These calculated values have been blurred a little, so none is exact

Within approximate HSE06, an Y–vacancy defect pair (Y_Hf–V_O) in ferroelectric orthorhombic HfO₂ is found to have a binding energy of the complex (positive means attraction) for Fermi level at the conduction band minimum of 0.18 eV.
Within approximate HSE06, an In–Se defect pair (In_Si–Se_Si) in diamond cubic Si is found to have a binding energy of the complex (positive means attraction) for In_Si (q = -1) + Se_Si (q = +1) -> (In_Si–Se_Si) (q = 0) of 1.2 eV.
Within approximate HSE06, a S–F defect pair (S_N–Fᵢ) in hexagonal GaN (remark: F_i can rearrange into a lower defect) is found to have a binding energy of the complex (positive means attraction) for S_N (q = +1) + Fᵢ (q = -1) -> (S_N–Fᵢ) (q = 0) of 0.96 eV.
Within approximate HSE06, a Sr–Y defect pair (Sr_Hf–Y_Hf) in ordered Hf₀.₅Zr₀.₅O₂ (Pc) (long-range-ordered alloy) (remark: the host may rearrange around Sr_Hf(+1)) is found to have a binding energy of the complex (positive means attraction) for Sr_Hf (q = +1) + Y_Hf (q = -1) -> (Sr_Hf–Y_Hf) (q = 0) of 0.02 eV.
A Cl–Mg defect pair (Cl_C–Mg_Si) in 4H-SiC (P6₃mc) was studied in approximate HSE06, where its binding energy of the complex (positive means attraction) for neutral pair from neutral constituents equals 6.51 eV.
C on N's site next to Mg on Si's site in β-Si3N4 (P63/m) was studied in approximate HSE06 (remark: C_N–Mg_Si(+3) can rearrange into a lower defect; C_N–Mg_Si can rearrange into a lower defect), where its binding energy of the complex (positive means attraction) for C_N (q = +1) + Mg_Si (q = 0) + 2 h⁺ -> (C_N–Mg_Si) (q = +3) equals 1.36 eV.
Fe on Ga's site next to Hf on Ga's site in β-Ga2O3 (C2/m) was studied in approximate HSE06, where its binding energy of the complex (positive means attraction) for Fe_Ga (q = -1) + Hf_Ga (q = +1) -> (Fe_Ga–Hf_Ga) (q = 0) equals 0.7 eV.
An O–O defect pair (Oᵢ–Oᵢ) in cubic In₂O₃ was studied in approximate HSE06, where its binding energy of the complex (positive means attraction) for Oᵢ (q = 0) + Oᵢ (q = +1) -> (Oᵢ–Oᵢ) (q = +1) equals 0.12 eV.
Within approximate HSE06, a C–C defect pair (C_As–C_As) in zinc-blende GaAs (F4̄3m) is found to have a binding energy of the complex (positive means attraction) for neutral pair from neutral constituents of -1.1 eV.
Within approximate HSE06, a Zn–H defect pair (Zn_Ga–Hᵢ) in zinc-blende GaP is found to have a binding energy of the complex (positive means attraction) for Zn_Ga (q = -1) + Hᵢ (q = -1) -> (Zn_Ga–Hᵢ) (q = -2) of -0.37 eV.
A C–N defect pair (C_Si–N_O) in low quartz (SiO₂) was studied in approximate HSE06, where its binding energy of the complex (positive means attraction) for Fermi level in the middle of the gap equals 0.92 eV.
A Ta–H defect pair (Ta_Mo–Hᵢ) in molybdenite (MoS₂) (P6₃/mmc) was studied in approximate HSE06, where its binding energy of the complex (positive means attraction) for Fermi level in the middle of the gap equals 0.92 eV.
Within approximate HSE06, a C–vacancy defect pair (C_S–V_S) in tungstenite (WS₂) (P6₃/mmc) is found to have a binding energy of the complex (positive means attraction) for C_S (q = -1) + V_S (q = 0) -> (C_S–V_S) (q = -1) of 0.49 eV.
A Hf–La defect pair (Hf_Al–La_Al) in corundum (Al₂O₃) was studied in approximate HSE06, where its binding energy of the complex (positive means attraction) for Hf_Al (q = +1) + La_Al (q = 0) -> (Hf_Al–La_Al) (q = +1) equals 0.85 eV.
Within approximate HSE06, an Al–Zn defect pair (Al_Ga–Zn_Ga) in ZnGaInO₄ (P2/m) (long-range-ordered alloy) is found to have a binding energy of the complex (positive means attraction) for Al_Ga (q = 0) + Zn_Ga (q = 0) -> (Al_Ga–Zn_Ga) (q = 0) of -0.02 eV.
A Ge–La defect pair (Ge_Zr–La_Zr) in monoclinic ZrO₂ was studied in approximate HSE06 (remark: the host may rearrange around La_Zr(+2)), where its binding energy of the complex (positive means attraction) for Fermi level at the host's own trapped hole's level equals 0.65 eV.